Predictions of a model fitted to DFT for real and hypothetical materials (not simulated directly):

formula, method, remark, energy of formation [eV per atom]
"melt-quenched amorphous germanium-silicon-arsenic-tellurium (28 at.% Ge, 10 at.% Si, 8 at.% As and 54 at.% Te)", ML-r2SCAN+D3, a learned potential made the glass, 0.1
amorphous As69Mg31 oxynitride with 40% N, ML-r²SCAN, a learned potential made the glass, -1.5
"melt-quenched amorphous silicon-antimony-sulfur (8 at.% Si, 34 at.% Sb and 58 at.% S)", ML-r2SCAN+D3, a learned potential made the glass, -0.3
melt-quenched amorphous arsenic-sulfur (12 at.% As and 88 at.% S), ML-r2SCAN+D3, a learned potential made the glass, 0.0
melt-quenched amorphous germanium-selenium (22 at.% Ge and 78 at.% Se), ML-r2SCAN+D3, a learned potential made the glass, -0.1
amorphous As61Sr28Ta11 oxynitride with 32% N, ML-r²SCAN, a learned potential made the glass, -1.9
amorphous Si52Al26Ta22 oxide, ML-r²SCAN, a learned potential made the glass, -2.9
"melt-quenched amorphous gallium-silicon-tellurium-selenium (31 at.% Ga, 12 at.% Si, 47 at.% Te and 10 at.% Se)", ML-r2SCAN+D3, a learned potential made the glass, -0.3
"melt-quenched amorphous gallium-germanium-antimony-selenium (17 at.% Ga, 13 at.% Ge, 10 at.% Sb and 60 at.% Se)", ML-r2SCAN+D3, a learned potential made the glass, -0.4
melt-quenched amorphous Mg-Si-Ti-O (cation ratio Mg:Si:Ti = 61:30:9), ML-r²SCAN, a learned potential made the glass, -3.0
melt-quenched amorphous Si22.3Y11.4Sc5.5O42.6N18.2, ML-r²SCAN, a learned potential made the glass, -2.7
melt-quenched amorphous Al-Mg-Ti-Si-O (cation ratio Al:Mg:Ti:Si = 58:26:11:5), ML-r²SCAN, a learned potential made the glass, -3.1
melt-quenched amorphous La32.9Ta6.7Al2.1O36.8N21.6, ML-r²SCAN, a learned potential made the glass, -2.5
amorphous As73Mg27 oxynitride with 40% N, ML-r²SCAN, a learned potential made the glass, -1.5
"melt-quenched amorphous titanium-arsenic-tellurium (17 at.% Ti, 6 at.% As and 77 at.% Te)", ML-r2SCAN+D3, a learned potential made the glass, -0.1
melt-quenched amorphous Al18.9Ge11.2Ta8.5O40.6N20.9, ML-r²SCAN, a learned potential made the glass, -2.1